Compound  Theory  Remark  Schottky barrier height for holes [eV]
LuRh2(110) on Ca4Sb2O(001)  ML-r2SCAN+rVV10 with HSE06 band edges  this method failed a lab check  0.78
HfTe3(001) on Sr2ZnN2(001)  ML-r2SCAN+rVV10 with HSE06 band edges  this method failed a lab check  0.47
LiPd(10-11) on Ca3GeO(121)  ML-r2SCAN+rVV10 with HSE06 band edges  this method failed a lab check  -0.25
Fm-3m Ca(110) on Fm-3m CaO(100)  ML-r2SCAN+rVV10 with HSE06 band edges  this method failed a lab check  4.47